Properties predicted by machine learning for known or invented materials (not simulated directly):

GaPd6Ca2 (Immm, No. 71) by ML-r2SCAN -> volume per atom 18.1 Å3/atom
Zn3Au2Ag (P4/mmm, No. 123) by ML-r2SCAN -> Fermi velocity vF (rms) 13.8 ×10⁵ m/s